| Crystal | Space group | Method | Remark | Result |
|---|---|---|---|---|
| Zr3Hf on amorphous HfSiO4 | - | ML-DFT (r2SCAN) | a learned potential made the glass | unrelaxed work of separation 2.9 J/m2 |
| Ag1 Ba3 F16 In3 | P-42m | ML-DFT (r2SCAN) | - | bulk modulus B0 59 GPa |